Machine-learning estimates, not calculations

[surrogate hybrid DFT (HSE06)] Si-I, gold–silver complex (AuSi–AgSi) (remark: shallow levels aren't counted): transition level ε(0/−1) measured down from the CBM = 0.45 eV
[ML-predicted hybrid DFT (HSE06)] diamond-cubic Ge in #227, vanadium interstitial adjacent to substitutional chlorine (remark: shallow levels aren't counted): transition level ε(+2/+1) measured from the VBM = 0.14 eV
[surrogate hybrid DFT (HSE06)] 4H-SiC in #186, carbon–tin complex (C_{i}–Sn_{C}): pairing energy (isolated defects minus complex) for E_F at the CBM = 0.53 eV
[estimated hybrid DFT (HSE06)] monoclinic ZrO2 in #14, hydrogen–barium complex (H_{i}–Ba_{Zr}): pairing energy (isolated defects minus complex) for (Ba_{Zr}-H_{i})⁻¹ from Ba_{Zr}⁻² + H_{i}⁺¹ = 0.71 eV
[ML-hybrid DFT (HSE06)] monoclinic HfO2, vacancy–cadmium complex (VHf–CdHf): pairing energy (isolated defects minus complex) for neutral pair from neutral constituents = 1.14 eV
[ML-estimated hybrid DFT (HSE06)] bixbyite In2O3, titanium–molybdenum complex (TiIn–MoIn): pairing energy (isolated defects minus complex) for neutral pair from neutral constituents = -0.29 eV
[surrogate hybrid DFT (HSE06)] alpha-Al2O3 in R-3c, Br on O's site next to K on Al's site (remark: shallow levels aren't counted): transition level ε(−1/−3) measured from the VBM = 8.09 eV
[ML-DFT (r2SCAN)] diamond-cubic C, diffusion of carbon-site strontium via carbon vacancies, +2 charge state: migration barrier = 8.43 eV
[estimated DFT (r2SCAN)] zircon-type ZrSiO4, migration of the hafnium interstitial, +4 charge state: migration barrier = 1.09 eV
[ML-predicted hybrid DFT (HSE06)] low quartz (SiO2), sulfur–rhenium complex (SO–ReSi): pairing energy (isolated defects minus complex) for (Re_{Si}-S_{O})⁺³ from Re_{Si}⁺² + S_{O}⁺¹ = -0.04 eV
[ML-predicted hybrid DFT (HSE06)] 2H-WS2 in #194, cobalt–carbon complex (Co_{i}–C_{S}): pairing energy (isolated defects minus complex) for (C_{S}-Co_{i})⁺¹ from C_{S}⁰ + Co_{i}⁺¹ = 0.64 eV
[ML-hybrid DFT (HSE06)] wurtzite GaN in P63mc, Na on Ga's site next to a vacancy of N: pairing energy (isolated defects minus complex) for (Na_{Ga}-V_{N})⁺¹ from Na_{Ga}⁰ + V_{N}⁺¹ = 3.04 eV